## Ag₂HfSiO₅ [Aea2, No. 41]
ML-r2SCAN + SOC results
spin-splitting parameter α of the valence band: 0.1615 eV Å

## C₁₈H₁₄O₂S₂ [P1̄, No. 2]
ML-r2SCAN + SOC results
spin-splitting parameter α of the valence band: 0.0000 eV Å

## Tl₂CuTaTe₄ [C2/c, No. 15]
ML-r2SCAN + SOC results
spin-splitting parameter α of the valence band: 0.0001 eV Å

## CsNaBeH₄ [P2₁/m, No. 11]
ML-r2SCAN + SOC results
spin-splitting parameter α of the valence band: 0.0000 eV Å

## La₂Ta₂Ag₂O₉ [P2, No. 3]
ML-r2SCAN + SOC results
spin-splitting parameter α of the valence band: 0.1592 eV Å

## Ca₂Bi₂O₅ [P1̄, No. 2]
ML-r2SCAN + SOC results
spin-splitting parameter α of the valence band: 0.0000 eV Å

## CdS2O6F2 [P-3]
ML-r2SCAN + SOC results
spin-splitting parameter α of the valence band: 0.0000 eV Å

## Ba2YAsO6 [Pnnm]
ML-r2SCAN + SOC results
spin-splitting parameter α of the valence band: 0.0000 eV Å

## Hf7H8P6O2S [P-1]
ML-r2SCAN + SOC results
spin-splitting parameter α of the valence band: 0.0000 eV Å

## AlH₂SBr₃ [C222₁, No. 20]
ML-r2SCAN + SOC results
spin-splitting parameter α of the valence band: 0.1102 eV Å

## Cs₃Ag₃Pt₂Se₁₃ [I4₁/amd, No. 141]
ML-r2SCAN + SOC results
spin-splitting parameter α of the valence band: 0.0000 eV Å

## Cs₂Rb₃LiF₆ [C2/m, No. 12]
ML-r2SCAN + SOC results
spin-splitting parameter α of the valence band: 0.0000 eV Å